Neural-network predictions for known or invented materials:

compound	space group	case	functional	remark	result
SiGe (Ge fraction 0.125)/Si on a (001) Ge substrate	-	-	ML-HSE06 + spin-orbit coupling	this method failed a lab check	band offset CBM(second layer) − CBM(first layer) -0.09 eV
Sc2Ag10As3Se12S	R-3m	-	ML-DFT (r2SCAN)	-	formation energy from the elements -0.40 eV/atom
Ti2Ni9Zn	P4/mmm	(110) surface	ML-DFT (r2SCAN)	-	surface energy γ 2.52 J/m2
SrMoO3	Cm, #8	-	ML-hybrid DFT (HSE06)	-	high-frequency relative permittivity 8.5
monoclinic TaSb2(001)/orthorhombic Hf3AlN(001), fit 3	-	-	ML-r²SCAN+rVV10	this method failed a lab check	interface separation energy 3.16 J/m2
LaIr2Ga3	P6/mmm	(11-22) surface	ML-DFT (r2SCAN)	-	WF 3.83 eV
Hg2Cd2ZnTe5	I-4m2	neutral Te vacancy, Te-rich	ML-DFT (r2SCAN)	-	defect formation energy 1.63 eV
TiRh3Ge2	P6_3/mmc, #194	-	ML-DFT (r2SCAN)	-	bulk modulus 203 GPa